Estimated by a model fitted to DFT

When Pm-3n Mo3Si(100) on Fm-3m Pd(111) is calculated with ML-estimated r2SCAN+rVV10, the work of separation per unit area is 4.59 J m⁻².
When C2/m TaSb2(10-1) on P21/m Pt6Si5(001) is calculated with ML-estimated r2SCAN+rVV10, the work of separation per unit area is 1.76 J m⁻².
When an Im-3m Na (110)/I4/mcm Ta<sub>5</sub>Ge<sub>3</sub> (110) stack is calculated with ML-estimated r2SCAN+rVV10, the work of separation per unit area is 1.45 J m⁻².
When an I4/mmm In (101)/Cmcm VB (010) stack is calculated with ML-estimated r2SCAN+rVV10, the work of separation per unit area is 3.09 J m⁻².